Estimated by a model fitted to DFT

{"formula": "bixbyite Y2O3", "case": "nearest-neighbour pair of Si occupying one Y site and interstitial C", "xc": "surrogate HSE06", "energy released by the reaction Si_Y(+1) + C_i(-2) → Si_Y–C_i(-1) [eV]": 2.32}
{"formula": "monoclinic ZrO2", "sg": "P21/c", "case": "Sb atom occupying a Zr site next to W on the Zr site", "xc": "ML-estimated HSE06", "pair binding energy (Sb_Zr(-1) + W_Zr(-1) → Sb_Zr–W_Zr(-2)) [eV]": -0.09}